Machine-learning estimates, not calculations

compound & system & functional & remark & result \\
\hline
α-quartz SiO2 & vacant O site as a nearest neighbour of substitutional O on the Si site & surrogate HSE06 & shallow levels aren't counted & +1/0 ionization level above the VBM 2.78 eV \\
monoclinic HfO2 & Nb_Hf-K_i complex & estimated HSE06 & shallow levels aren't counted & E(+1/0) − E_VBM 4.18 eV \\